Estimated by a model fitted to DFT

Q: What does estimated r²SCAN+rVV10 give for cubic BaSnO3(110)/cubic Sr3BiN(110)?
A: The work of separation is 1.32 J/m².

Task: estimate the estimated r²SCAN+rVV10 result for P4/mbm Nb3B2(110) on Fm-3m CoSi2(110).
Answer: work of separation 4.83 J/m²

Q: What does estimated r²SCAN+rVV10 give for Sb(0001)/Mo2C(110) (remark: this method has passed no lab check, and failed one on pairs that react)?
A: The work of separation is 2.25 J/m².

Task: estimate the estimated r²SCAN+rVV10 result for Fm-3m K2Se(111) on I4/mmm Ca4P2O(001).
Answer: work of separation 0.49 J/m²

Task: estimate the estimated r²SCAN+rVV10 result for Fd-3m Ge(110) on P4/nmm LaCuOS(102).
Answer: work of separation 1.12 J/m²

Task: estimate the estimated r²SCAN+rVV10 result for Be(0001)/rutile-type GeO2(100) (remark: this method failed a lab check: a work of adhesion's change between two substrates).
Answer: work of separation 1.01 J/m²

Q: What does estimated r²SCAN+rVV10 give for Fm-3m ScSe(100) on I4/mcm CoSn2(110)?
A: The work of separation is 1.21 J/m².

Q: What does estimated r²SCAN+rVV10 give for P6/mmm LaCu2(10-11) on Im-3m Mo(110)?
A: The work of separation is 3.11 J/m².

Q: What does estimated r²SCAN+rVV10 give for Pnma PtSi(100) on Fm-3m Rh2P(110)?
A: The work of separation is 2.85 J/m².

Task: estimate the estimated r²SCAN+rVV10 result for hexagonal NbN(10-11)/tetragonal PdHg(110).
Answer: work of separation 2.94 J/m²

Q: What does estimated r²SCAN+rVV10 give for cubic MgPd(100)/orthorhombic CaPtO3(011) (remark: this method failed a lab check: work of separation)?
A: The work of separation is 3.77 J/m².

Q: What does estimated r²SCAN+rVV10 give for P63/mmc Hf(10-10) on Pm-3m CsPbF3(100) (remark: this method failed a lab check: work of separation)?
A: The work of separation is 2.41 J/m².

Q: What does estimated r²SCAN+rVV10 give for AgMg(110)/InTaO4(−111) (remark: this method failed a lab check: a work of adhesion's change between two substrates)?
A: The work of separation is 1.36 J/m².

Q: What does estimated r²SCAN+rVV10 give for hexagonal ThIr5(0001)/hexagonal Ti2GaC(0001)?
A: The work of separation is 6.43 J/m².

Task: estimate the estimated r²SCAN+rVV10 result for Immm Nb3B4(001) on Pmmn Ag3Sn(001).
Answer: work of separation 3.06 J/m²

Q: What does estimated r²SCAN+rVV10 give for TiSi2(111) [Fddd]/cubic VTc(111)?
A: The work of separation is 5.03 J/m².

Q: What does estimated r²SCAN+rVV10 give for Pm-3n V3Sn(100) on I-42m Ag2BaGeS4(001) (remark: this method failed a lab check: work of separation)?
A: The work of separation is 2.37 J/m².

Q: What does estimated r²SCAN+rVV10 give for R-3m Sb(0001) on Pna21 MgSiN2(010) (remark: this method failed a lab check: work of separation)?
A: The work of separation is 0.47 J/m².

Q: What does estimated r²SCAN+rVV10 give for Fd-3m MgCu2(100) on Pnma NdBO3(101) (remark: this method failed a lab check: work of separation)?
A: The work of separation is 1.22 J/m².

Task: estimate the estimated r²SCAN+rVV10 result for cubic LiGa(111)/cubic LaNi2(111).
Answer: work of separation 1.92 J/m²

Task: estimate the estimated r²SCAN+rVV10 result for Pnma TiB(001) on Fm-3m RbBr(100) (remark: this method failed a lab check: work of separation).
Answer: work of separation 0.66 J/m²

Task: estimate the estimated r²SCAN+rVV10 result for orthorhombic Nb2B3(010)/monoclinic LuNbO4(110) (remark: this method failed a lab check: work of separation).
Answer: work of separation 1.45 J/m²

Q: What does estimated r²SCAN+rVV10 give for Fm-3m Ag(110) on Pmmn TaNi3(100)?
A: The work of separation is 2.79 J/m².

Task: estimate the estimated r²SCAN+rVV10 result for orthorhombic W2C(010)/rhombohedral B(01-12) (remark: this method failed a lab check: work of separation).
Answer: work of separation 4.73 J/m²

Task: estimate the estimated r²SCAN+rVV10 result for cubic ZnTe(110)/cubic LiF(100).
Answer: work of separation 0.17 J/m²

Q: What does estimated r²SCAN+rVV10 give for tetragonal In(101)/orthorhombic MoGe2(100)?
A: The work of separation is 1.82 J/m².

Q: What does estimated r²SCAN+rVV10 give for rhombohedral LiPb(11-20)/rhombohedral PdCoO2(01-12)?
A: The work of separation is 1.99 J/m².

Task: estimate the estimated r²SCAN+rVV10 result for Zr(0001)/Ti2N(101) (remark: this method has passed no lab check, and failed one on pairs that react).
Answer: work of separation 3.73 J/m²

Task: estimate the estimated r²SCAN+rVV10 result for hexagonal Y5Si3(0001)/trigonal Ag2BaS2(0001) (remark: this method failed a lab check: work of separation).
Answer: work of separation 2.51 J/m²

Q: What does estimated r²SCAN+rVV10 give for monoclinic AlNbO4(110)/cubic ZnS(110)?
A: The work of separation is 0.67 J/m².

Q: What does estimated r²SCAN+rVV10 give for cubic V(110)/tetragonal LaCuOSe(102) (remark: this method failed a lab check: work of separation)?
A: The work of separation is 2.31 J/m².

Q: What does estimated r²SCAN+rVV10 give for Fm-3m HoTe(100) on P41212 Ti5Si4(001)?
A: The work of separation is 1.69 J/m².